Estimates for ideal, clean interfaces

Task: estimate the ML-r²SCAN+rVV10 result for CaIn₂P₂(101̄0) on a PZT 50/50 (110) [perovskite (100)] substrate.
Answer: interfacial work of separation 0.6 J/m2

Q: What does ML-r²SCAN+rVV10 give for lanthanum(111) bonded to C49-type hafnium disilicide (101) (remark: this method has passed no lab check, and failed one on pairs that react)?
A: The interfacial work of separation is 2.7 J/m2.